ML-r²SCAN+rVV10 and r²SCAN gives CdTiAs2O8 in Pnn2 an intensity of the strongest infrared line of 1950 km/mol.

ML-r2SCAN predicts that Sr3Ba3K2Sb2O12 in C2/c has an intensity of the strongest infrared line of 1604 km/mol.

ML-r2SCAN predicts that CsTlO2 in I-42d has an intensity of the strongest infrared line of 875 km/mol.

ML-r2SCAN gives HfLa2O5 in Cmcm an intensity of the strongest infrared line of 2070 km/mol.

ML-r2SCAN gives Sn4FeCs3 in Pmmn an intensity of the strongest infrared line of 144 km/mol.

ML-r²SCAN and HSE06 predicts that double perovskite OsLa2LiO6 has an intensity of the strongest infrared line of 1207 km/mol.

ML-r²SCAN and HSE06 gives IrTiCaO6 in P-31c an intensity of the strongest infrared line of 5339 km/mol.

ML-r²SCAN+U and HSE06 predicts that Mo2SrS6 in Cm has an intensity of the strongest infrared line of 330 km/mol.